Estimated by a model fitted to DFT

estimated r2SCAN+rVV10 run on CdO(100) on top of Ag2BaSnSe4(001) finished: work of separation = 0.46 J/m²
estimated r2SCAN+rVV10 run on In(101) bonded to Ga-terminated Ti2GaC(0001) (remark: this method has passed no lab check, and failed one on pairs that react) finished: work of separation = 1.49 J/m²
estimated r2SCAN+rVV10 run on β-Co(111) on top of TiGe2(001) finished: work of separation = 3.83 J/m²
estimated r2SCAN+rVV10 run on Pt(111) bonded to Si-terminated Mo5Si3(110) (remark: this method has passed no lab check, and failed one on pairs that react) finished: work of separation = 4.3 J/m²